Machine-learning estimates, not calculations

tetragonal CuInS₂(110)/rhombohedral Sr₂NBr(101̄4); ML-estimated r2SCAN+rVV10; work of separation: 0.8 J/m²
C2/m As2Te3(201) on I-42d AgGaTe2(110); ML-estimated r2SCAN+rVV10; work of separation: 0.2 J/m²
cubic NdHg(100)/cubic GaP(110); ML-estimated r2SCAN+rVV10 (remark: this method failed a lab check: work of separation); work of separation: 2.2 J/m²
Ce(111) coating on TiSi(210); ML-estimated r2SCAN+rVV10 (remark: this method has passed no lab check, and failed one on pairs that react); work of separation: 2.5 J/m²
rhombohedral LiPb(011̄2)/orthorhombic Co₂Si(100); ML-estimated r2SCAN+rVV10; work of separation: 2.3 J/m²
hexagonal LiPd(101̄0)/tetragonal V₃S(110); ML-estimated r2SCAN+rVV10; work of separation: 2.7 J/m²
cubic ScSb(100)/cubic RuS₂(100); ML-estimated r2SCAN+rVV10 (remark: this method failed a lab check: work of separation); work of separation: 1.5 J/m²
tetragonal In(001)/cubic LiGa(110); ML-estimated r2SCAN+rVV10; work of separation: 1.2 J/m²
Fm-3m VH2(111) on I41/a BaAu2O4(110); ML-estimated r2SCAN+rVV10 (remark: this method failed a lab check: work of separation); work of separation: 2 J/m²
cubic TmAu(111)/cubic HoRh(111); ML-estimated r2SCAN+rVV10; work of separation: 3.5 J/m²
P21/m TaSe3(001) on Pn-3m Cu2O(110); ML-estimated r2SCAN+rVV10 (remark: this method failed a lab check: work of separation); work of separation: 1 J/m²
rhombohedral PtCoO₂(011̄2)/monoclinic Pt₆Si₅(001); ML-estimated r2SCAN+rVV10; work of separation: 2.8 J/m²
P63/mmc Cd(0001) on I4/mcm TlInSe2(211); ML-estimated r2SCAN+rVV10 (remark: this method failed a lab check: work of separation); work of separation: 0.6 J/m²
Pm-3m TbHg(110) on Pnma YF3(010); ML-estimated r2SCAN+rVV10 (remark: this method failed a lab check: work of separation); work of separation: 0.7 J/m²
P63/mmc V2AlC(0001) on P-3m1 ZrTe2(0001); ML-estimated r2SCAN+rVV10; work of separation: 1.8 J/m²
cubic Ag(100)/orthorhombic Ca₃SiO(001); ML-estimated r2SCAN+rVV10 (remark: this method failed a lab check: work of separation); work of separation: 1.2 J/m²
Re(0001) coating on CeO₂(111); ML-estimated r2SCAN+rVV10 (remark: this method failed a lab check: a work of adhesion's change between two substrates); work of separation: 2.2 J/m²
Pnma TiSi(001) on P63/m Sr3GaN3(0001); ML-estimated r2SCAN+rVV10 (remark: this method failed a lab check: work of separation); work of separation: 2.1 J/m²
orthorhombic YGe₃(021)/hexagonal MgMoN₂(101̄2); ML-estimated r2SCAN+rVV10 (remark: this method failed a lab check: work of separation); work of separation: 1.8 J/m²
R-3m NaInSe2(10-14) on Pa-3 PtP2(100); ML-estimated r2SCAN+rVV10; work of separation: 1 J/m²
monoclinic Pd₇Se₂(001)/cubic LaZn(100); ML-estimated r2SCAN+rVV10; work of separation: 3.7 J/m²
P4/nmm TaMoN(001) on Cmcm BaPd(010); ML-estimated r2SCAN+rVV10; work of separation: 0.9 J/m²
R-3m PtCoO2(01-12) on Cmcm Pd3Te2(110); ML-estimated r2SCAN+rVV10; work of separation: 1.5 J/m²
cubic ScB₁₂(100)/cubic K₃AuO(100); ML-estimated r2SCAN+rVV10 (remark: this method failed a lab check: work of separation); work of separation: 1.1 J/m²